Crystal & Space group & System & Method & Remark & Result \\
\hline
PrMg(110)/4H SiC(10$\bar{1}$0) interface & - & - & ML-r2SCAN+rVV10 with HSE06 band edges & this method failed a lab check; 4f levels left out & electron barrier 1.73 eV \\
PdCrTe3 & R-3 & - & ML-r2SCAN & - & estimated band gap 0.00 eV \\
amorphous Ta$_{0.39}$Ti$_{0.31}$Zr$_{0.3}$O$_{2.2}$ & - & - & ML-r2SCAN+rVV10 & a learned potential made the glass & Young's modulus 111 GPa \\
Se10Br10F6O & P-1 & - & ML-r2SCAN+rVV10 & - & hole mass 4.2 m_e \\
monoclinic Cu$_2$BeSnTe$_2$Se$_2$ & C2, No. 5 & (100)-oriented surface & ML-r2SCAN+rVV10 & - & ionization potential 4.76 eV \\
amorphous germanium yttrium strontium oxynitride (Y/(Ge+Y+Sr) = 0.32, Sr/(Ge+Y+Sr) = 0.19, N/(N+O) = 0.38) & - & - & an ML model of a learned potential & - & density 4.55 g/cm³ \\
Ag8Hg4NiGe3O16 & P1 & - & ML-r2SCAN & - & static dielectric constant 14.8 \\
rhombohedral K$_5$BeIO$_7$ & R$\bar{3}$m, No. 166 & sodium substitutional on potassium (Na$_\text{K}$) & ML-HSE06 & further charges may be stable & transition level above valence band (0/-1) 3.41 eV \\
trigonal thorium tin gallium arsenide (Th$_2$SnGaAs$_2$) & P$\bar{3}$m1, No. 164 & - & ML-r2SCAN+rVV10 & - & formation energy -0.97 eV/atom \\
Mo(110) on W5Si3(101) (W5Si3 structure) & - & - & ML-r2SCAN+rVV10 & this method failed a lab check & work of separation 4.89 J/m² \\
cubic ordered Mg$_{0.125}$Hg$_{0.875}$Te & F$\bar{4}$3m, No. 216 & - & ML-r2SCAN+rVV10 & - & mean linear thermal expansion at 300 K 4.8 ppm/K \\
BaHgMgMoO6 & C2/m & (401) surface & ML-r2SCAN & - & surface energy 0.57 J/m2 \\